# Estimates from a network trained on simulations for known or invented materials

ML-DFT-r2SCAN run on Ag₈SiS₆ (space group Pmn2₁) finished: hole effective mass m_h* = 1.92 m₀
an ML model of a dielectric-dependent hybrid+SOC run on β-Al₀.₂₅In₀.₂₅Ga₁.₅O₃/β-(Al₀.₇₅In₀.₂₅)₂O₃ heterojunction, (−201) orientation, at the in-plane lattice constant of β-Ga₂O₃ (remark: this method failed a lab check) finished: valence band offset E_v(β-Al₀.₂₅In₀.₂₅Ga₁.₅O₃) − E_v(β-Al₁.₅In₀.₅O₃) = 0.17 eV
ML-DFT-HSE06 run on ScAsO₄ (space group C222₁), (001)-oriented surface, from the bulk band edges finished: ionisation energy = 8.50 eV
ML-DFT-r2SCAN run on RbK(BF₄)₂ (space group R-3m) finished: E_form = -3.26 eV/atom
ML-r2SCAN+rVV10 run on monolayer BiOI supported on Td-WTe₂ finished: energy per unit area to separate the interface into unrelaxed slabs = 0.21 J/m^2
ML-r2SCAN+rVV10 run on TiCs2Te9 (space group P21/m) finished: bulk modulus B_0 = 17.5 GPa
ML-DD-RSH-CAM run on AgPrTe₂ (space group I-42d), Te vacancy defect (remark: further charges may be stable; 4f levels left out) finished: (0/-) level relative to the valence band maximum = 1.53 eV
ML-DFT-r2SCAN run on crystalline V₃Al/amorphous Al₂O₃ gate stack, with 4.5 O/nm² at the interface (remark: a learned potential made the glass) finished: work per unit area to separate the interface without relaxation = 1.97 J/m^2